These calculated values have been blurred a little, so none is exact

formula & symmetry & system & method & binding energy ($\mathrm{Al_{Si}}$′ + $\mathrm{B_{C}}$′ -> ($\mathrm{Al_{Si}}$–$\mathrm{B_{C}}$)′′, positive if bound) [eV] \\
\hline
4H-silicon carbide & P6$_{3}$mc, No. 186 & nearest-neighbor $\mathrm{Al_{Si}}$–$\mathrm{B_{C}}$ pair & approximate HSE06 & -1.18 \\